This document contains no calculations or measurements, only machine-learned estimates of what each named method would give. Some random noise has been added.

For one Cr atom in an interstitial position sitting between the Os (hcp) film and the SiGe(100) surface (remark: an idealized interface), the estimated DFT (r2SCAN) segregation energy per atom (most stable interface position minus a position inside the semiconductor) is -2.0 eV.
Property: interface segregation energy; system: In on a host lattice site located at the SiGe(110)/Fe₃Si boundary (remark: an idealized interface); estimated DFT (r2SCAN) value: -1.22 eV.
Estimated energy of segregation (dopant at the optimal interface site minus dopant in the semiconductor) for one C atom in place of a host Si atom sitting between the a-Nb₂O₅ film and the Si(100) surface (remark: an idealized interface; a learned potential made the glass) (estimated DFT (r2SCAN)): -1.01 eV.
In the estimated DFT (r2SCAN) description of In at a site normally held by Ge at the interface that Ge(111) forms with CuSe₂ (remark: an idealized interface), the dopant segregation energy is about -0.88 eV.
Entry for an interface between Os and Si(100) containing a single Ti interstitial (remark: an idealized interface): estimated DFT (r2SCAN) minimum segregation energy (interface minus semiconductor interior, at the most favourable site) = -2.32 eV.
[estimated DFT (r2SCAN)] The segregation energy per dopant atom for Gd₃Si₅ on Si(110) with Bi substituting for Si at the interface (remark: an idealized interface) is about -1.6 eV.
Question: For a single In atom replacing Si sitting between the ScGe (CrB type) film and the Si(100) surface (remark: an idealized interface), what is the solute segregation energy (energy with the dopant at its preferred interface site less that with it in the semiconductor) in estimated DFT (r2SCAN)? Answer: -1.16 eV.
System: the Ti/SiGe(100) interface with an extra Li atom between lattice sites (remark: an idealized interface); functional: estimated DFT (r2SCAN); interfacial segregation energy (energy at the preferred interface site, taking the semiconductor interior as zero): -0.63 eV.
For the Sc₃Si₅/SiGe(100) heterointerface hosting the Pd interstitial (remark: an idealized interface), estimated DFT (r2SCAN) gives the interfacial segregation energy (energy at the preferred interface site, taking the semiconductor interior as zero) as -1.8 eV.
In the case of substitutional Te on the Si site at the PdH/Si(111) interface (remark: an idealized interface), the segregation energy (negative when the best interface site is more stable than a site inside the semiconductor) from estimated DFT (r2SCAN) is -1.6 eV.
Applied to As on a host lattice site located at the Si(110)/VSi₂ boundary (remark: an idealized interface), estimated DFT (r2SCAN) gives the segregation energy (energy change on moving the dopant from inside the semiconductor to its most stable interface site) as -1.1 eV.
Estimated dopant segregation energy for an extra F atom between lattice sites placed at the Ir₂Si-on-SiGe(110) interface (remark: an idealized interface) (estimated DFT (r2SCAN)): -2.2 eV.
For an interface between Gd and SiGe(100) containing P substituting for Si (remark: an idealized interface), we find the estimated DFT (r2SCAN) interfacial dopant segregation energy to be about -3.70 eV.
At the estimated DFT (r2SCAN) level, the dopant segregation energy (positive if the dopant prefers the semiconductor interior to every interface site) for Ag at an interstitial site at the interface that SiGe(100) forms with a-Ca₀.₈Ge₀.₂O₁.₂ (remark: an idealized interface; a learned potential made the glass) is -1.0 eV.
